Task: estimate the ML-r2SCAN result for Y<sub>6</sub>Se<sub>2</sub>S<sub>3</sub>(20-1) surface (space group C2/m).
Answer: specific surface energy 0.78 J/m^2

Q: What does ML-r2SCAN give for NbVAl<sub>6</sub>(110) surface (space group P4/mmm)?
A: The specific surface energy is 1.87 J/m^2.

Q: What does ML-r²SCAN+rVV10 give for TiRh<sub>3</sub>B(100) surface (space group Pm-3m)?
A: The specific surface energy is 2.44 J/m^2.

Task: estimate the ML-r²SCAN+rVV10 result for Rh<sub>3</sub>Ag<sub>2</sub>Au<sub>4</sub>(001) surface (space group Cm).
Answer: specific surface energy 1.32 J/m^2

Task: estimate the ML-r2SCAN result for Ba<sub>8</sub>Nb<sub>15</sub>AsO<sub>48</sub>(22-1) surface (space group Cm).
Answer: specific surface energy 0.88 J/m^2

Q: What does ML-r2SCAN give for the (111) surface of LiGeB3 (space group Pa-3)?
A: The specific surface energy is 1.52 J/m^2.

Task: estimate the ML-r2SCAN result for the (111) surface of GaNi3 (space group P-4m2).
Answer: specific surface energy 1.96 J/m^2

Q: What does ML-r2SCAN give for Er<sub>7</sub>Ru<sub>2</sub>Te<sub>2</sub>(010) surface (space group Imm2)?
A: The specific surface energy is 0.72 J/m^2.

Q: What does ML-r2SCAN give for V<sub>2</sub>NbRu<sub>3</sub>(211) surface (space group Pmma)?
A: The specific surface energy is 2.65 J/m^2.

Task: estimate the ML-r²SCAN+rVV10 result for VInPdW(110) surface (space group Cmmm).
Answer: specific surface energy 2.02 J/m^2

Task: estimate the ML-r2SCAN result for Cu<sub>2</sub>GeO<sub>3</sub>(001) surface (space group Imm2).
Answer: specific surface energy 0.42 J/m^2

Q: What does ML-LDA give for MgNbSnIr<sub>2</sub>Rh(101) surface (space group Pnma)?
A: The specific surface energy is 1.90 J/m^2.